RbAgTeCl6 [P312] was studied in ML-r2SCAN+rVV10 shifted to the HSE06 gap, where its direct absorption onset at α = 10 μm⁻¹ equals 3.96 eV.
Within ML-r2SCAN+U, Y₂PO₄ [No. 1] is found to have a Young's modulus of 123 GPa.
Within ML-r2SCAN+rVV10 and r2SCAN, SnZnHgSe₄ [No. 82] is found to have a largest longitudinal open-circuit electric field per unit uniaxial stress of 53 mV m/N.
cadmium chloride (CdCl₂) [No. 166] was studied in ML-r2SCAN+rVV10, where its hole effective mass in the ab plane equals 2.98 mₑ.
Within ML-r²SCAN, HfRhIrAl [F-43m] is found to have a reflectance dip wavelength of 467 nm.
Within ML-r²SCAN, Zn2GaMg4 [P3] is found to have a ΘD of 321 K.
Within ML-r2SCAN+U shifted to the HSE06 gap, WMn₂O₄ [No. 15] is found to have a η_max of an ideal 0.5 μm thick solar cell (direct transitions only) of 22.2 %.
Within ML-r²SCAN, AuAg₃La₂ [No. 8] is found to have a volume-normalised absorption cross-section of a small spherical particle in water over 400–700 nm of 28.7 μm²/μm³.
Within ML-r²SCAN, AgCo₄Ni₅ [No. 10] is found to have an elastic tensor component C44 of 94.5 GPa.
Ta₃TiLaO₁₁ [No. 5] was studied in ML-r2SCAN shifted to the HSE06 gap, where its static index of refraction (electronic only) equals 2.16.
Within ML-r²SCAN, Al₂Ga₉Ti [No. 123] is found to have a R at the reflectance dip of 74.9 %.
Within ML-r²SCAN, Al₂NTeBr [No. 119] is found to have a ⟨ωph⟩ of 295 1/cm.
neodymium diselenide (NdSe₂) [No. 14] was studied in ML-r²SCAN, where its width of the widest forbidden frequency range between phonon bands equals 6 1/cm.
TcRh₃O₈ [No. 166] was studied in ML-r2SCAN+U+rVV10, where its reflectance at 650 nm equals 28.1 %.
Hf2ZnGa3 [P63/mmc] was studied in ML-r²SCAN, where its elastic tensor component C33 equals 233 GPa.
Within ML-r²SCAN, Li₂B₂S₅ [No. 63] (300 K) is found to have a median phonon group velocity (heat-carrying modes) of 2.31 km/s.